Crystal, Theory, Remark, Work of separation [J/m²]
I41/amd ScVO4(110) with a R-3 ZnSnF6(01-12) overlayer, ML-r2SCAN+rVV10, this method failed a lab check, 0.98